Approximate values from a learned model for real and hypothetical materials (not simulated directly):

We ran ML-r²SCAN+rVV10 with HSE06 band edges on LaLuO₃(110) covered by BaTiSi₃O₉(0001) and found that its valence offset (film less substrate) is -0.8 eV.
When the (101̄0) facet of Y₄C₂BiS (P6̄m2, no. 187) is calculated with ML-r2SCAN, the work function is 3.2 eV.
We ran ML-r2SCAN on amorphous ZrO₂ with a largely disordered BaW metal gate (remark: a learned potential made the glass) and found that its unrelaxed work of separation is 3.1 J/m².
When BaAl₂O₄ (barium monoaluminate) (P3̄1m, no. 162) is calculated with ML-r2SCAN (remark: without LO-TO splitting), the highest zone-center phonon is 934 cm-1.
When Ba₈Ge₃BiSe₄ (R3̄m, no. 166) is calculated with ML-r2SCAN, the bulk modulus is 32 GPa.
We ran ML-r2SCAN on the (10-10) surface of MgSb2Au3 (P-3m1) and found that its surface energy is 0.5 J/m2.
We ran ML-r2SCAN on a dilute Sc impurity in Ag (elemental silver) and found that its heat of solution from its element is -0.5 eV.
We ran ML-r2SCAN on amorphous ZrO₂ with a crystalline IrMo metal gate (remark: a learned potential made the glass; this method failed a lab check) and found that its effective work function is 4.4 eV.